Machine-learning estimates, not calculations

1. LiPd(10-10) (P-6m2)/Cu3Al(100) (Pmmn) interface: ML-r2SCAN+rVV10 work of separation 3.3 J/m²
2. Ni(111) on a C49-structured TiSi2(010) substrate: ML-r2SCAN+rVV10 (remark: this method has passed no lab check, and failed one on pairs that react) work of separation 4.3 J/m²
3. GdAlO3(100) (Pnma)/CaTiO3(100) (Pnma) interface: ML-r2SCAN+rVV10 work of separation 3.2 J/m²
4. ScNbO4(110) (P2/c)/InGaSb2(112) (P-4m2) [zincblende (110)] interface: ML-r2SCAN+rVV10 work of separation 0.4 J/m²
5. Pb(001) on a Hf-terminated HfB2(0001) substrate: ML-r2SCAN+rVV10 (remark: this method has passed no lab check, and failed one on pairs that react) work of separation 2.5 J/m²
6. NbRh3(100) (Pm-3m)/KTaO3(100) (Pm-3m) interface: ML-r2SCAN+rVV10 (remark: this method failed a lab check: work of separation) work of separation 1 J/m²
7. CoSi(110) (P2_13)/LuS(100) (Fm-3m) interface: ML-r2SCAN+rVV10 work of separation 2 J/m²
8. R-3m AgScO2(0001) on 4H SiC(11-20): ML-r2SCAN+rVV10 work of separation 1.8 J/m²
9. NiB(111) (Cmcm)/TiSi(210) (Pnma) interface: ML-r2SCAN+rVV10 work of separation 2.9 J/m²
10. Ir2P(110) (Fm-3m)/PbTiO3(100) (P4mm) interface: ML-r2SCAN+rVV10 (remark: this method failed a lab check: work of separation) work of separation 1.2 J/m²
11. YCo5(0001) (P6/mmm)/CuAl2(110) (I4/mcm) interface: ML-r2SCAN+rVV10 work of separation 4.8 J/m²
12. BeO(11-20) (P6_3mc)/RbNdS2(10-14) (R-3m) interface: ML-r2SCAN+rVV10 work of separation 0.5 J/m²
13. VN(100) (Fm-3m)/YCu5(10-10) (P6/mmm) interface: ML-r2SCAN+rVV10 work of separation 2 J/m²
14. I4/mcm CoSn2(100) on I-4 Zr3Te(101): ML-r2SCAN+rVV10 work of separation 2.4 J/m²
15. Ti5Si4(001) (P4_12_12)/TiC(100) (Fm-3m) interface: ML-r2SCAN+rVV10 work of separation 3 J/m²
16. TiB2(10-12) (P6/mmm)/MgSc2S4(110) (Fd-3m) interface: ML-r2SCAN+rVV10 (remark: this method failed a lab check: work of separation) work of separation 1.7 J/m²